The interchange of one Zn atom and one Au atom in cubic Au3Zn [Pm-3n, No. 223] (charge: 0) was studied in ML-r2SCAN meta-GGA, where its antisite pair formation energy (nearby sites) equals 0.43 eV.
triclinic SrGa2F6 [P-1, No. 2] was studied in ML-r2SCAN+U and HSE06, where its total (electronic + ionic) dielectric constant equals 8.9.
rhombohedral Cs3C14 [R-3, No. 148] was studied in ML-r2SCAN meta-GGA, where its electrical resistivity at 300 K equals 17.7 micro-ohm cm.
Within ML-r2SCAN+U, rhombohedral ZnVSn(PO4)3 [R3c, No. 161] is found to have a formation energy from the elements of -2.36 eV atom⁻¹.
Within ML-r2SCAN meta-GGA, Ba3Ni/a-Al2O3 (remark: a learned potential made the glass; this method failed a lab check) is found to have an effective workfunction Φ_eff of 3.23 eV.
Within ML-r2SCAN meta-GGA, orthorhombic Mg9In24AgGe3 [Cmcm, No. 63] is found to have an ω_p of 4.42 eV.
the monoclinic ZrS3(001)/brownmillerite Ca2Al2O5(010) interface was studied in ML-r2SCAN+rVV10 with HSE06 band edges, where its ΔE_v (ZrS3 relative to Ca2Al2O5) equals 0.17 eV.
Within ML-r2SCAN+rVV10, trigonal GeCO4 [P-3m1, No. 164] is found to have a predicted energy gap of 4.26 eV.
Within ML-r2SCAN+rVV10 with HSE06 band edges, the monoclinic Nb2Se(100)/BaAs2O6(11-20) [P-31m] contact (remark: this method failed a lab check) is found to have a barrier height Φ_Bn of 1.11 eV.
a-Nb2O5-Y2O3 (25 mol% Y2O3, balance Nb2O5) was studied in ML-r2SCAN meta-GGA (remark: a learned potential made the glass), where its total dielectric constant (electronic + ionic) equals 22.0.
monolayer GeSe on Pt(110) was studied in ML-r2SCAN+rVV10, where its ideal work of separation (unrelaxed) equals 3.64 J/m2.
the SrxCa1−xSnO3 (x = 0.5)/Ca0.5Pb0.5Sn0.5Ti0.5O3 interface grown on Ba0.5Pb0.5HfO3(001) was studied in an ML model of a dielectric-dependent hybrid with spin–orbit coupling (remark: this method failed a lab check), where its ΔE_c (Ca0.5Pb0.5Sn0.5Ti0.5O3 relative to Sr0.5Ca0.5SnO3) equals 0.68 eV.
the tetragonal Cu2HgGeS4(001)/monoclinic Bi2O3(10-1) interface was studied in ML-r2SCAN+rVV10 with HSE06 band edges, where its ΔE_v (Cu2HgGeS4 relative to Bi2O3) equals 0.98 eV.
the Ba(110)–Na2O(111) (antifluorite structure) interface was studied in ML-r2SCAN+rVV10 (remark: this method failed a lab check), where its ideal work of separation equals 0.41 J/m2.
Within ML-HSE06 hybrid DFT, Pd incorporated on the O sublattice in orthorhombic barium disilicate (remark: further charges may be stable) is found to have a transition level ε(-/0) measured from the VBM of 4.44 eV.
A (001)-oriented surface of tetragonal ScTaAg [P4/nmm, No. 129] was studied in ML-RPBE, where its O adsorption energy (RPBE) equals -2.50 eV.
Within ML-r2SCAN meta-GGA, Lu2SiO4(CN2) [P-1] is found to have an electron band mass of 1.69 m₀.
the Pt(111)–Ti-terminated Ti3SiC2(0001) (312 MAX structure) interface was studied in ML-r2SCAN+rVV10 (remark: this method failed a lab check), where its ideal work of separation equals 6.14 J/m2.
amorphous Te55Al30La15 oxide was studied in ML-r2SCAN+rVV10 (remark: a learned potential made the glass), where its mass per unit volume equals 5.07 g/cm^3.
Cs2PdI6 [P2/m] was studied in ML-HSE06 hybrid DFT, where its predicted energy gap equals 0.81 eV.
a-P2O5-GeO2-WO3 (35.7 mol% WO3 and 27.4 mol% P2O5, balance GeO2) was studied in ML-r2SCAN+rVV10 (remark: a learned potential made the glass), where its formation energy relative to the pure elements equals -2.10 eV atom⁻¹.
tetragonal Hf5SiMo3N7 [P4/mmm, No. 123] was studied in ML-DFT (PBEsol), where its shear modulus of elasticity equals 157 GPa.
the B1 LiH(100)/hexagonal MnTe(10-10) interface was studied in ML-r2SCAN+rVV10 with HSE06 band edges, where its ΔE_v (LiH relative to MnTe) equals 0.24 eV.
The (112) surface of TaGa2Al [I4/mmm] was studied in ML-r2SCAN meta-GGA, where its work function Φ equals 4.36 eV.